Machine-learning estimates, not calculations

Formula  Symmetry  Case  Functional  Result
monoclinic hafnium dioxide  P2$_1$/c  complex of a Li interstitial defect and a C interstitial defect  ML-HSE06  association energy for $\mathrm{C_{i}}$[3-] + $\mathrm{Li_{i}}$[0] -> ($\mathrm{C_{i}}$–$\mathrm{Li_{i}}$)[3-] (> 0 is attractive) 1.5 eV
gallium(III) nitride  -  complex of N-site I and Ga-site Ba  estimated HSE06  association energy for $\mathrm{Ba_{Ga}}$[0] + $\mathrm{I_{N}}$[2+] -> ($\mathrm{Ba_{Ga}}$–$\mathrm{I_{N}}$)[2+] (> 0 is attractive) 0.86 eV